formula, method, remark, result
a-Al₀.₆Mg₀.₄O₁.₃/Si stack, ML-r²SCAN with hybrid band edges, a learned potential made the glass; this method failed a lab check, CBO (Al₀.₆Mg₀.₄O₁.₃ relative to Si) 1.55 eV
amorphous Tm0.9Al0.1O1.5 on GaN, ML-r²SCAN with hybrid band edges, a learned potential made the glass; this method failed a lab check; 4f levels left out, CBO (Tm₀.₉Al₀.₁O₁.₅ relative to GaN) 1.49 eV
amorphous Hf0.5Sc0.5O1.27N0.32 on 4H-SiC, ML-r²SCAN with hybrid band edges, a learned potential made the glass; this method failed a lab check, CBO (Hf₀.₅Sc₀.₅O₁.₂₇N₀.₃₂ relative to 4H-SiC) 0.28 eV
amorphous Mg0.9P0.1O1.15 on 4H-SiC, ML-r²SCAN with hybrid band edges, a learned potential made the glass; this method failed a lab check, CBO (Mg₀.₉P₀.₁O₁.₁₅ relative to 4H-SiC) 0.38 eV
amorphous Sm0.9Ta0.1O1.6 on SiGe, ML-r²SCAN with hybrid band edges, a learned potential made the glass; this method failed a lab check; 4f levels left out, CBO (Sm₀.₉Ta₀.₁O₁.₆ relative to SiGe) 1.95 eV
amorphous Nb0.7La0.3O2.2 on Si, ML-r²SCAN with hybrid band edges, a learned potential made the glass; this method failed a lab check, CBO (Nb₀.₇La₀.₃O₂.₂ relative to Si) 0.61 eV
a-Nb₀.₅Mo₀.₅O₁.₃₇N₀.₅₉/GaN stack, ML-r²SCAN with hybrid band edges, a learned potential made the glass; this method failed a lab check, CBO (Nb₀.₅Mo₀.₅O₁.₃₇N₀.₅₉ relative to GaN) 0.16 eV
amorphous Y0.6Mg0.4O0.79N0.34 on GaN, ML-r²SCAN with hybrid band edges, a learned potential made the glass; this method failed a lab check, CBO (Y₀.₆Mg₀.₄O₀.₇₉N₀.₃₄ relative to GaN) 0.65 eV
a-Mg₂Sm₂O₅/GaN stack, ML-r²SCAN with hybrid band edges, a learned potential made the glass; this method failed a lab check; 4f levels left out, CBO (Mg₂Sm₂O₅ relative to GaN) 1.17 eV
a-Y₂Si₂O₇/GaSb stack, ML-r²SCAN with hybrid band edges, a learned potential made the glass; this method failed a lab check, CBO (Y₂Si₂O₇ relative to GaSb) 2.89 eV
a-Tb₀.₆Ti₀.₄O₁.₇/GaN stack, ML-r²SCAN with hybrid band edges, a learned potential made the glass; this method failed a lab check; 4f levels left out, CBO (Tb₀.₆Ti₀.₄O₁.₇ relative to GaN) 1.23 eV
a-Si₀.₉Ba₀.₁O₁.₉/1L WS₂ stack, ML-r²SCAN with hybrid band edges, a learned potential made the glass; this method failed a lab check, CBO (Si₀.₉Ba₀.₁O₁.₉ relative to WS₂) 2.50 eV